Estimates, from a fitted model

For each compound: ML-estimated bulk modulus K [GPa]; ML-estimated formation enthalpy [eV/atom]; ML-estimated volume per atom [Å³/atom]; ML-estimated Debye temperature [K]
P4N5 is 87 -0.18 11.84 620
intermetallic SrBi is 32.7 -0.9 37.5 160
CaNd2PdO5 is 138 -3.0 13.73 400
intermetallic RbSc2 is 17.2 0.06 39.3 180
copper carbide (CuC3) is 81 0.52 11.65 490
gallium rhodium chloride (GaRhCl6) is 21.7 -1.1 23.5 220
magnesium iron oxide (Mg0.78Fe0.22O) is 160 -2.7 9.58 780
Rb2Ce(VO4)2 is 44.6 -2.8 17.42 290
SrBa(Te2)2 is 33.2 -1.3 36.5 180
double perovskite Ba2HoNbO6 is 147 -3.4 14.98 440
BaSi2S5 is 30.6 -1.4 24.8 270
SrSi2NiO6 is 108 -2.9 11.69 550
potassium phosphide (KP3) (I4/mcm, no. 140) is 14.9 -0.31 26.2 240
gadolinium barium aluminum oxide (Gd2BaAl2O7) is 155 -3.6 12.27 510
lanthanum boride (LaB12) is 214 -0.33 8.48 1000
YAsSe2O8 is 62 -1.8 13.69 350
barium strontium oxide (Ba0.03Sr0.97O) is 91 -3.1 17.24 420
Pr12GeO20 (I23, no. 197) is 134 -3.5 15.71 380
Li2O12S4Zn3 is 35.1 -1.7 13.46 340
iron hydride (FeH3) is 107 0.08 5.73 730
Ti6CuGeC4 is 179 -0.8 12.02 630
Tl1.78Cd0.22Sr2O7 is 108 -1.6 14.56 310
cadmium copper iodide (Cd0.04Cu0.96I) is 36.6 -0.35 28.2 160
Cd2BrGa (Pmmm, no. 47) is 31.7 -0.37 25.6 160